## La2PdPtO6 (P21/m)
ML-r2SCAN and HSE06 results
electronic permittivity: 5.85

## AgInSiTe<sub>4</sub> (I-4, #82)
ML-r²SCAN results
electronic permittivity by r2SCAN: 9.2

## GaF2 (P42/mnm)
ML-HSE06 results
electronic permittivity: 2.57

## CaBr<sub>2</sub>·2H<sub>2</sub>O (Pbcn, #60)
ML-r2SCAN and r2SCAN+rVV10 results
electronic permittivity: 2.67

## LuGaO<sub>3</sub> (P6<sub>3</sub>cm, #185)
ML-HSE06 results
electronic permittivity: 3.72

## K<sub>3</sub>CrFeCo<sub>2</sub>Rh<sub>3</sub>S<sub>11</sub> (P-1, #2)
ML-HSE06 results
electronic permittivity: 7.78

## Cs<sub>2</sub>KCrCl<sub>6</sub> (Fm-3m, #225)
ML-r2SCAN+U+rVV10 and HSE06 results
electronic permittivity: 2.78

## Cs<sub>2</sub>TlBi (P2<sub>1</sub>/m, #11)
ML-r2SCAN and r2SCAN+rVV10 results
electronic permittivity: 9.4